Estimates, from a fitted model

Each compound, then its ML-estimated Debye θ [kelvin]
Na₂Sc₂As₂O is 340
Mo6Ru6N is 410
SNaSb is 210
MgFeV₂O₇ is 490
Fe(IF₄)F is 220
SiN₆O₁₁ is 270
ScAl₂Pd₅ is 330
Cu₂Li is 300
La₅AuZr₃ is 160
Ir₆Ni₆B is 350
CeGe₃Pt is 250
Pb₃AlS is 120
LaLiGe is 290
CuBi₄Ir₆O₁₈ is 310
Gd3B2 is 240
ScVBi is 250